Cs₃AlP₂ (space group P2₁/c, monoclinic) was studied in ML-r2SCAN with spin–orbit coupling, where its conduction spin splitting coefficient α equals 0.000 eV Å.
PbZn₂SeO₆ (space group C2/c, monoclinic) was studied in ML-r2SCAN with spin–orbit coupling, where its conduction spin splitting coefficient α equals 0.000 eV Å.